Estimates from a network trained on simulations (not simulated directly)

We ran ML-r2SCAN on La2Mo3Ru (P6_3/mmc) and found that its plasma frequency is 3.79 eV. We ran ML-r²SCAN+U on Rb2Ni2(MoO4)3 (P2_13) and found that its bulk modulus is 54 GPa.